Learned estimates of DFT results for materials that may not exist (not simulated directly)

Calculations on U3Co7B2 (uranium cobalt boride) [P63/mmc] with ML-r²SCAN yield a ρ × λ (best axis) of 25 ×10⁻¹⁶ Ω m².